Machine-learning estimates, not calculations

We ran surrogate HSE06 on Ti substituting for Zr and the Te-on-O substitution side by side in monoclinic ZrO2 and found that its complex binding energy, Te_O(+4) + Ti_Zr(0) → Te_O–Ti_Zr(+4) is 1.37 eV.

When Si at an O site next to a F atom at an interstitial site in bixbyite In2O3 (space group Ia-3) is calculated with ML-estimated HSE06, the pair binding energy at total charge +1 is 1.54 eV.

We ran estimated HSE06 on P on Hf's site next to Ta on Hf's site in monoclinic HfO2 and found that its binding energy (positive if they attract) (P_Hf(-1) + Ta_Hf(-1) → P_Hf–Ta_Hf(-2)) is 0.59 eV.

We ran ML-predicted HSE06 on a Mn atom occupying a Ga site next to Te replacing an O atom in monoclinic Ga2O3 and found that its binding energy, neutral complex from neutral partners is 0.44 eV.

When the As_Si-Zn_C complex in 4H-SiC is calculated with surrogate HSE06, the binding energy (positive if they attract) (between neutral defects) is 3.26 eV.

When Sn on B's site next to Ta on B's site in cubic BN is calculated with estimated HSE06, the complex binding energy with E_F at mid-gap is -0.9 eV.

We ran ML-HSE06 on the Cu_Mg substitutional defect next to an interstitial H atom in rock-salt MgO and found that its pair binding energy (Cu_Mg(0) + H_i(+1) → Cu_Mg–H_i(+1)) is 0.53 eV.

When Cl in place of one O atom paired with Nb in place of one Al atom in α-Al2O3 is calculated with ML-HSE06, the binding energy (attraction positive) for Cl_O(+1) + Nb_Al(+2) → Cl_O–Nb_Al(+3) is -0.73 eV.

When a nearest-neighbor pair of N replacing an O atom and B replacing an In atom in InGaZnO4 (space group P2/m) (an ordered alloy) is calculated with surrogate HSE06, the binding energy in the neutral charge state is 0.27 eV.

We ran surrogate HSE06 on Li on the Ga site beside a La atom occupying a Ga site in wurtzite GaN and found that its complex binding energy, La_Ga(0) + Li_Ga(0) → La_Ga–Li_Ga(0) is 0.93 eV.

When the Al_Si substitutional defect with interstitial Fe as its nearest neighbour in SiGe, ordered as zinc blende (the real alloy is random) is calculated with ML-HSE06, the binding energy (positive if they attract) (Al_Si(-1) + Fe_i(+1) + h⁺ → Al_Si–Fe_i(+1)) is 0.48 eV.

We ran ML-estimated HSE06 on a H atom at an interstitial site beside a H atom at an interstitial site in zinc-blende GaAs and found that its binding energy (positive if they attract) (between neutral defects) is 2.78 eV.